Machine-learning estimates, not calculations

ML-estimated DFT-r2SCAN predicts that migration of the Ca_Ga–V_Ga pair in GaP (q = -4) has a migration barrier of 2.18 eV.